Estimated by a model fitted to DFT

{"formula": "SiC", "sg": "P63mc", "case": "diffusing As interstitials in the +2 charge state, 4H", "xc": "ML-predicted r2SCAN", "long-range migration barrier [eV]": 2.12}